These calculated values have been blurred a little, so none is exact

Task: estimate the approximate HSE06 hybrid DFT result for a Ge-on-Si substitution adjacent to an Al-on-Si substitution in β-silicon nitride.
Answer: binding energy (positive if they attract) (Fermi level at mid-gap) 0.17 eV

Task: estimate the approximate HSE06 hybrid DFT result for Hf on In's site next to Li on Zn's site in InGaZnO4 (P2/m) (an ordered alloy).
Answer: binding energy (positive if they attract) (Hf_In(+1) + Li_Zn(0) → Hf_In–Li_Zn(+1)) 0.15 eV

Task: estimate the approximate HSE06 hybrid DFT result for an Y-on-Zr substitution adjacent to a Sc-on-Hf substitution in HZO (Pc, No. 7) (ordered arrangement of the alloy atoms).
Answer: binding energy (positive if they attract) (Sc_Hf(-1) + Y_Zr(-1) → Sc_Hf–Y_Zr(-2)) 0.21 eV

Q: What does approximate HSE06 hybrid DFT give for an O-site vacancy adjacent to an Y-on-Al substitution in α-alumina (R-3c, No. 167) (remark: a lower state of Y_Al–v_O(+3) may be missing)?
A: The transition level above valence band (+3/+2) is 0.4 eV.

Q: What does approximate HSE06 hybrid DFT give for a N-on-O substitution adjacent to a N-on-O substitution in baddeleyite (zirconia)?
A: The binding energy (positive if they attract) (between neutral defects) is 1.81 eV.

Q: What does approximate HSE06 hybrid DFT give for Cr_i migration in α-quartz germanium dioxide (q = +2, unpaired electrons: 4)?
A: The migration barrier (along [0 0 1]) is 0.81 eV.

Q: What does approximate HSE06 hybrid DFT give for W_i migration in wurtzite gallium nitride (q = +3, unpaired electrons: 1)?
A: The migration barrier (within the (0 0 1) plane) is 1.17 eV.

Task: estimate the approximate HSE06 hybrid DFT result for an Al-on-B substitution adjacent to an Al-on-B substitution in hexagonal boron nitride (remark: Al_B–Al_B(0) has rearranged away from the named sites).
Answer: binding energy (positive if they attract) (between neutral defects) 0.76 eV